# A fitted model's guesses for possibly hypothetical materials (not simulated directly)

ML-r²SCAN with HSE06's shift predicts that amorphous Zn59Y41 oxide (remark: a learned potential made the glass; this method failed a lab check) has a predicted Tauc optical gap of 3.36 eV. ML-r²SCAN with HSE06's shift gives amorphous Si63Fe37 oxynitride with 10% N (remark: a learned potential made the glass; this method failed a lab check) a predicted Tauc optical gap of 4.44 eV. ML-r²SCAN with HSE06's shift gives a-Al–Lu–O–N (32.1 at.% Al, 10.7 at.% Lu, 43.5 at.% O and 13.7 at.% N) (remark: a learned potential made the glass; this method failed a lab check) a predicted Tauc optical gap of 4.53 eV. ML-r²SCAN with HSE06's shift predicts that a-Al–Sn–In–O (19.9 at.% Al, 12 at.% Sn, 5.6 at.% In and 62.4 at.% O) (remark: a learned potential made the glass; this method failed a lab check) has a predicted Tauc optical gap of 3.23 eV. ML-r²SCAN with HSE06's shift predicts that a-Al–Sr–Si–Zr–O (20.8 at.% Al, 7.5 at.% Sr, 5.5 at.% Si, 5.5 at.% Zr and 60.7 at.% O) (remark: a learned potential made the glass; this method failed a lab check) has a predicted Tauc optical gap of 5.74 eV. ML-r²SCAN with HSE06's shift predicts that amorphous Zr68Ca19Ta13 oxide (remark: a learned potential made the glass; this method failed a lab check) has a predicted Tauc optical gap of 5.08 eV. ML-r²SCAN with HSE06's shift predicts that amorphous Se43Sb29S28 (remark: a learned potential made the glass; this method failed a lab check) has a predicted Tauc optical gap of 1.40 eV. ML-r²SCAN with HSE06's shift predicts that amorphous Mg49Fe38Ge13 oxide (remark: a learned potential made the glass; this method failed a lab check) has a predicted Tauc optical gap of 4.10 eV. ML-r²SCAN with HSE06's shift gives amorphous Mg54Al27C19 oxide (remark: a learned potential made the glass; this method failed a lab check) a predicted Tauc optical gap of 5.21 eV. ML-r²SCAN with HSE06's shift predicts that a-B–Hf–O (29.4 at.% B, 8.8 at.% Hf and 61.8 at.% O) (remark: a learned potential made the glass; this method failed a lab check) has a predicted Tauc optical gap of 6.45 eV. ML-r²SCAN with HSE06's shift gives amorphous As25In40P15Te20 (remark: a learned potential made the glass; this method failed a lab check) a predicted Tauc optical gap of 0.62 eV. ML-r²SCAN with HSE06's shift predicts that a-Si–Hf–O–N (33.3 at.% Si, 2.1 at.% Hf, 52.3 at.% O and 12.3 at.% N) (remark: a learned potential made the glass; this method failed a lab check) has a predicted Tauc optical gap of 5.25 eV.